Estimated by a model fitted to DFT

estimated DFT-HSE06 run on HfO2 in Pca21, complex of barium at the hafnium position and a hafnium-site vacancy finished: pair binding energy (> 0 is attractive) for neutral defects = 2.39 eV
ML-DFT-r2SCAN run on Ge in Fd-3m, Mn_i diffusion, diamond-cubic, +1 charge state finished: migration barrier = 0.36 eV
surrogate DFT-HSE06 run on cubic diamond (C), complex of a fluorine substitutional and the beryllium interstitial finished: pair binding energy (> 0 is attractive) for (F_C-Be_i)[0] from F_C[0] + Be_i[0] = 4.64 eV
estimated DFT-HSE06 run on monoclinic Ga2O3, complex of molybdenum at the gallium position and silicon at the gallium position (remark: shallow levels aren't counted) finished: (4+/3+) thermodynamic transition level above the valence band edge = 1.1 eV